Surrogate-model predictions

formula, theory, remark, ideal work of separation [J m-2]
Pm-3m ScPt3(110) on P4/nmm PrOCl(001), surrogate r2SCAN+rVV10, this method failed a lab check: work of separation, 0.9
Mo(100) [Im-3m] deposited on Sb2Te(0001) [P-3m1], surrogate r2SCAN+rVV10, -, 2.74
PbTi3O7(001) [P2_1/m] deposited on GaN(111)B [F-43m], surrogate r2SCAN+rVV10, -, 1.67
NbRh3(100) [Pm-3m] deposited on KBr(110) [Fm-3m], surrogate r2SCAN+rVV10, this method failed a lab check: work of separation, 0.77
YCu5(0001) [P6/mmm] deposited on Na3As(10-10) [P6_3/mmc], surrogate r2SCAN+rVV10, this method failed a lab check: work of separation, 1.29
Co3O4(100) [Fd-3m] deposited on PbTiO3(100) [P4mm], surrogate r2SCAN+rVV10, -, 2.38
TaAs(101) [I4_1md] deposited on CoPt(001) [P4/mmm], surrogate r2SCAN+rVV10, -, 4.44
Mo(110) in contact with V-terminated VB2(0001) (aluminium diboride structure), surrogate r2SCAN+rVV10, "this method has passed no lab check, and failed one on pairs that react", 6.13
Au(111) in contact with Zr-terminated Zr2SnC(0001) (211 MAX structure), surrogate r2SCAN+rVV10, "this method has passed no lab check, and failed one on pairs that react", 3.92
Ag(001) in contact with MgTiO3(10−14) (ilmenite structure), surrogate r2SCAN+rVV10, this method failed a lab check: a work of adhesion's change between two substrates, 0.73
Ti(0001) [P6_3/mmc] deposited on Na2O(111) [Fm-3m], surrogate r2SCAN+rVV10, this method failed a lab check: work of separation, 1.06
SrMoO4(001) [I4_1/a] deposited on Cs2TeBr6(100) [Fm-3m], surrogate r2SCAN+rVV10, -, 0.23